Machine-learning estimates, not calculations

4H-silicon carbide [#186], Si-site Bi paired with Si-site vanadium | ML-HSE06 | binding energy of the complex for neutral pair from neutral constituents (energy released on pairing): 1.3 eV
carbon [#227], substitutional Te paired with the N interstitial (Te_C–N_i) | ML-predicted HSE06 | binding energy of the complex for (Te_C-N_i)[0] formed from Te_C[+1] + N_i[-1] (energy released on pairing): 2.57 eV
polar orthorhombic hafnium oxide [#29], interstitial Re (Re_i) diffusion, charge state +2 | estimated HSE06 | migration barrier: 2.97 eV
monoclinic zirconia, Zr-site As paired with Zr-site Zn (As_Zr–Zn_Zr) | estimated HSE06 | binding energy of the complex for Fermi level at the host's own trapped hole's level (energy released on pairing): 0.38 eV
θ-alumina [#12], migration of the Br_O–V_O pair, charge state +3 | ML-estimated HSE06 | migration barrier: 2.5 eV
β-gallium oxide [#12], O-site S paired with Ga-site Ta (S_O–Ta_Ga) | ML-estimated HSE06 (remark: shallow levels aren't counted) | transition level (+6/+4) above Ev: 0.76 eV
diamond cubic Si [Fd-3m], C on Si's site next to interstitial Mn | ML-predicted HSE06 (remark: shallow levels aren't counted) | double donor level (+2/+1) above Ev: 0.25 eV
aluminum nitride, Al-site Na paired with N-site S (Na_Al–S_N) | surrogate HSE06 (remark: shallow levels aren't counted) | donor level (+1/0) above Ev: 0.89 eV
wurtzite BeO [P63mc], Te on O's site next to Ti on Be's site | ML-HSE06 | binding energy of the complex for EF at the VBM (energy released on pairing): -2.05 eV
α-quartz silica [#154], interstitial Br (Br_i) diffusion, charge state +1 | estimated r²SCAN | migration barrier: 0.63 eV
gallium arsenide, Ga-site Re paired with the O interstitial (Re_Ga–O_i) | ML-predicted HSE06 | binding energy of the complex for (Re_Ga-O_i)[-1] formed from Re_Ga[-1] + O_i[0] (energy released on pairing): 0.24 eV